rhombohedral elemental antimony [R-3m, #166], dilute Y impurity / ML-r2SCAN+rVV10 / heat of solution from its element -1.1 eV
Mn [P4132], dilute Te solute / ML-r²SCAN / heat of solution from its element 0.3 eV
gold, dilute Ag impurity / ML-r²SCAN / heat of solution from its element -0.2 eV
palladium, dilute Ru impurity / ML-r²SCAN / heat of solution from its element 0.5 eV